Machine-learning estimates, not calculations

Q: What does estimated r2SCAN+rVV10 give for Ti2GaC(0001) on top of TaIr3(111)?
A: The W_sep is 5.5 J m-2.

Task: estimate the estimated r2SCAN+rVV10 result for ZnTe(110) on top of CuInO2(01-12).
Answer: W_sep 0.8 J m-2

Task: estimate the estimated r2SCAN+rVV10 result for R-3c AlF3(10-14) on P-31m Li2ZrF6(10-10).
Answer: W_sep 1 J m-2

Q: What does estimated r2SCAN+rVV10 give for ScPd3(110) on top of Ag(110)?
A: The W_sep is 3.3 J m-2.

Q: What does estimated r2SCAN+rVV10 give for WC(10-10) on top of Ba2ZnBi2(010) (remark: this method failed a lab check: work of separation)?
A: The W_sep is 1.3 J m-2.

Task: estimate the estimated r2SCAN+rVV10 result for MgS(100) on top of V2Se9(110).
Answer: W_sep 0.2 J m-2

Q: What does estimated r2SCAN+rVV10 give for the interface between NiAl(110) and Ti-terminated 312 MAX-structured Ti3SiC2(0001) (remark: this method has passed no lab check, and failed one on pairs that react)?
A: The W_sep is 4.1 J m-2.

Task: estimate the estimated r2SCAN+rVV10 result for Ag(111) on V-ended V3Si(001) (A15 structure) (remark: this method has passed no lab check, and failed one on pairs that react).
Answer: W_sep 2.3 J m-2

Task: estimate the estimated r2SCAN+rVV10 result for MgAg(110) on top of PrBr3(11-20) (remark: this method failed a lab check: work of separation).
Answer: W_sep 0.4 J m-2

Q: What does estimated r2SCAN+rVV10 give for Zr2Se(100) on top of ZrTe2(0001)?
A: The W_sep is 0.8 J m-2.

Q: What does estimated r2SCAN+rVV10 give for the interface between K(110) and Co2Si-structured Ni2Si(101) (remark: this method has passed no lab check, and failed one on pairs that react)?
A: The W_sep is 1.3 J m-2.

Q: What does estimated r2SCAN+rVV10 give for NiB(010) on top of Ca2PI(10-14) (remark: this method failed a lab check: work of separation)?
A: The W_sep is 1 J m-2.

Task: estimate the estimated r2SCAN+rVV10 result for F-43m NiMnSb(100) on Fm-3m PbS(100) (remark: this method failed a lab check: work of separation).
Answer: W_sep 1.7 J m-2

Task: estimate the estimated r2SCAN+rVV10 result for Im-3m Cs(100) on I41md NbAs(101).
Answer: W_sep 1.4 J m-2

Task: estimate the estimated r2SCAN+rVV10 result for Fm-3m ScB12(100) on I-43d Sc4C3(100) (remark: this method failed a lab check: work of separation).
Answer: W_sep 3.6 J m-2

Task: estimate the estimated r2SCAN+rVV10 result for Pd5B2(100) on top of RbI(110) (remark: this method failed a lab check: work of separation).
Answer: W_sep 0.7 J m-2

Q: What does estimated r2SCAN+rVV10 give for ZrW2(100) on top of Ti3AlC2(0001)?
A: The W_sep is 4.2 J m-2.

Task: estimate the estimated r2SCAN+rVV10 result for PtAs2(100) on top of ThS2(100).
Answer: W_sep 0.9 J m-2

Task: estimate the estimated r2SCAN+rVV10 result for Mg(10-11) on top of TaIr3(110).
Answer: W_sep 3.9 J m-2

Q: What does estimated r2SCAN+rVV10 give for Ag(111) on top of AgAuF4(112) (remark: this method failed a lab check: work of separation)?
A: The W_sep is 1.2 J m-2.

Q: What does estimated r2SCAN+rVV10 give for W2C(101) on top of K3Sb(0001) (remark: this method failed a lab check: work of separation)?
A: The W_sep is 1.2 J m-2.

Q: What does estimated r2SCAN+rVV10 give for the interface between Fe(110) and rock salt-structured TiC(110) (remark: this method has passed no lab check, and failed one on pairs that react)?
A: The W_sep is 4.7 J m-2.

Task: estimate the estimated r2SCAN+rVV10 result for YSe(100) on top of cubic NbN(100).
Answer: W_sep 1.1 J m-2

Q: What does estimated r2SCAN+rVV10 give for the interface between Ir(001) and N-terminated antiperovskite-structured Ti3AlN(001) (remark: this method has passed no lab check, and failed one on pairs that react)?
A: The W_sep is 5 J m-2.